AsBa$_{2}$GaS$_{6}$ (P2$_{1}$/m) by ML-r2SCAN+rVV10 -> ω$_{LO}$,max at Γ 470 cm^-1
MgGa2Se4 (I-4) by ML-r2SCAN+rVV10 -> ω$_{LO}$,max at Γ 315 cm^-1
Ag$_{2}$In$_{2}$Te$_{3}$Se (C2) by ML-r2SCAN+rVV10 -> ω$_{LO}$,max at Γ 203 cm^-1
Ag2In2Te3S (C2) by ML-r2SCAN+rVV10 -> ω$_{LO}$,max at Γ 308 cm^-1
Ge$_{3}$ScN$_{3}$ (R-3) by ML-r2SCAN+rVV10 -> ω$_{LO}$,max at Γ 725 cm^-1
Ra2La(CO3)2F3 (Pbcn) by ML-r2SCAN meta-GGA -> ω$_{LO}$,max at Γ 1561 cm^-1
CaSc$_{2}$Te$_{4}$ (R-3m) by ML-r2SCAN meta-GGA -> ω$_{LO}$,max at Γ 276 cm^-1
Na6Li2PtO6 (R-3) by ML-r2SCAN meta-GGA -> ω$_{LO}$,max at Γ 631 cm^-1